Surrogate-model predictions for materials that may not exist (not calculations)

[ML-DFT-r2SCAN] a-HfO2 with a Hf3Be overlayer, with 2 interfacial O atoms per nm² (remark: a learned potential made the glass): ideal work of separation with unrelaxed surfaces = 3.81 J m⁻²
[ML-DFT-r2SCAN] a-Al2O3 with a Ba3Pd overlayer (remark: a learned potential made the glass): ideal work of separation with unrelaxed surfaces = 2.13 J m⁻²
[ML-DFT-r2SCAN] a-HfO2 with a crystalline Zr3Ni overlayer, with 2 interfacial O atoms per nm² (remark: a learned potential made the glass): ideal work of separation with unrelaxed surfaces = 3.81 J m⁻²
[ML-DFT-r2SCAN] a-Al2O3 with a crystalline Re3Ga overlayer (remark: a learned potential made the glass): ideal work of separation with unrelaxed surfaces = 1.40 J m⁻²
[ML-DFT-r2SCAN] a-HfSiO4 with a crystalline VC overlayer (remark: a learned potential made the glass): ideal work of separation with unrelaxed surfaces = 0.71 J m⁻²
[ML-DFT-r2SCAN] a-Al2O3 with a crystalline Nb3Mo overlayer, with 7 interfacial O atoms per nm² (remark: a learned potential made the glass): ideal work of separation with unrelaxed surfaces = 2.00 J m⁻²
[ML-DFT-r2SCAN] crystalline NbW on amorphous Al2O3 (remark: a learned potential made the glass): ideal work of separation with unrelaxed surfaces = 2.86 J m⁻²
[ML-DFT-r2SCAN] largely disordered AlBa on amorphous Al2O3 (remark: a learned potential made the glass): ideal work of separation with unrelaxed surfaces = 2.14 J m⁻²
[ML-DFT-r2SCAN] a-Al2O3 with a crystalline HfIrMg2 overlayer (remark: a learned potential made the glass): ideal work of separation with unrelaxed surfaces = 2.78 J m⁻²
[ML-DFT-r2SCAN] a-HfO2 with a crystalline W3TiN4 overlayer (remark: a learned potential made the glass): ideal work of separation with unrelaxed surfaces = 2.39 J m⁻²
[ML-DFT-r2SCAN] a-HfO2 with a TiFe overlayer (remark: a learned potential made the glass): ideal work of separation with unrelaxed surfaces = 3.56 J m⁻²
[ML-DFT-r2SCAN] a-HfO2 with a Ni3Mo overlayer, with 7 interfacial O atoms per nm² (remark: a learned potential made the glass): ideal work of separation with unrelaxed surfaces = 2.75 J m⁻²
[ML-DFT-r2SCAN] a-Al2O3 with a crystalline NbN overlayer (remark: a learned potential made the glass): ideal work of separation with unrelaxed surfaces = 1.59 J m⁻²
[ML-DFT-r2SCAN] a-Al2O3 with a Sr3Cr overlayer (remark: a learned potential made the glass): ideal work of separation with unrelaxed surfaces = 2.64 J m⁻²
[ML-DFT-r2SCAN] CaGa on amorphous SiO2 (remark: a learned potential made the glass): ideal work of separation with unrelaxed surfaces = 2.18 J m⁻²
[ML-DFT-r2SCAN] a-HfSiO4 with an IrLu overlayer (remark: a learned potential made the glass): ideal work of separation with unrelaxed surfaces = 2.24 J m⁻²
[ML-DFT-r2SCAN] a-HfO2 with an Os3Sc overlayer (remark: a learned potential made the glass): ideal work of separation with unrelaxed surfaces = 3.53 J m⁻²
[ML-DFT-r2SCAN] a-SiO2 with a Be3Ir overlayer (remark: a learned potential made the glass): ideal work of separation with unrelaxed surfaces = 2.39 J m⁻²
[ML-DFT-r2SCAN] a-Al2O3 with a Ba3Ti overlayer (remark: a learned potential made the glass): ideal work of separation with unrelaxed surfaces = 2.59 J m⁻²
[ML-DFT-r2SCAN] a-SiO2 with an Al3In overlayer (remark: a learned potential made the glass): ideal work of separation with unrelaxed surfaces = 0.50 J m⁻²
[ML-DFT-r2SCAN] a-Al2O3 with a largely disordered PbSb overlayer, with 4.5 interfacial O atoms per nm² (remark: a learned potential made the glass): ideal work of separation with unrelaxed surfaces = 2.14 J m⁻²
[ML-DFT-r2SCAN] a-SiO2 with a crystalline MoN overlayer (remark: a learned potential made the glass): ideal work of separation with unrelaxed surfaces = 1.12 J m⁻²
[ML-DFT-r2SCAN] a-ZrO2 with a Pt3Lu overlayer (remark: a learned potential made the glass): ideal work of separation with unrelaxed surfaces = 2.43 J m⁻²
[ML-DFT-r2SCAN] a-ZrO2 with a Zr3Pt overlayer, with 7 interfacial O atoms per nm² (remark: a learned potential made the glass): ideal work of separation with unrelaxed surfaces = 3.64 J m⁻²